Machine-learning estimates, not calculations

When the fcc Cu(110)/γ′-Cu3Al(100) interface is calculated with surrogate r2SCAN+rVV10, the work of separation is 2.98 J/m².
We ran surrogate r2SCAN+rVV10 on the C15 ScNi2(111)/L10 NbIr(100) interface and found that its work of separation is 4.58 J/m².
We ran surrogate r2SCAN+rVV10 on the antiperovskite Na3OCl(110)/orthorhombic Bi2SiO5(110) interface and found that its work of separation is 1.18 J/m².
When the C15 ScNi2(111)/cubic Na2Se(111) interface is calculated with surrogate r2SCAN+rVV10 (remark: this method failed a lab check: work of separation), the work of separation is 1.16 J/m².